# A fitted model's guesses for real and hypothetical materials

ullmannite-type BiIrTe, N-for-Te substitution, under the most favorable growth conditions for the defect / ML-r2SCAN with HSE06 band edges (remark: further charges may be stable) / formation energy in the -1 charge state with the Fermi level at the valence band maximum: 5.35 eV
chalcopyrite Sb2SnZn, Nb-for-Sn substitution, under the most favorable growth conditions for the defect / ML-r2SCAN+rVV10 with HSE06 band edges (remark: further charges may be stable) / formation energy in the -1 charge state with the Fermi level at the valence band maximum: 2.62 eV
Cd3Te4Zn in No. 215, Li-for-Cd substitution, under the most favorable growth conditions for the defect / ML-r2SCAN+rVV10 with HSE06 band edges (remark: further charges may be stable) / formation energy in the -1 charge state with the Fermi level at the valence band maximum: 0.96 eV
MoOSe in No. 186, Tb-for-Mo substitution, under the most favorable growth conditions for the defect / ML-r2SCAN+rVV10 with HSE06 band edges (remark: further charges may be stable) / formation energy in the -1 charge state with the Fermi level at the valence band maximum: 4.27 eV
B6Be3O15Y2 in No. 9, Zn-for-O substitution, under the most favorable growth conditions for the defect / ML-r2SCAN with HSE06 band edges (remark: further charges may be stable) / formation energy in the -1 charge state with the Fermi level at the valence band maximum: 9.63 eV
HgO in No. 154, Ag-for-Hg substitution, under the most favorable growth conditions for the defect / ML-r2SCAN+rVV10 with HSE06 band edges (remark: further charges may be stable) / formation energy in the -1 charge state with the Fermi level at the valence band maximum: 2.28 eV
B6HfO18Sr7 in No. 148, Mg-for-Hf substitution, under the most favorable growth conditions for the defect / ML-r2SCAN with HSE06 band edges (remark: further charges may be stable) / formation energy in the -1 charge state with the Fermi level at the valence band maximum: 3.83 eV
Cu2GeHgS4 in No. 31, As-for-S substitution, under the most favorable growth conditions for the defect / ML-r2SCAN with HSE06 band edges (remark: further charges may be stable) / formation energy in the -1 charge state with the Fermi level at the valence band maximum: 1.61 eV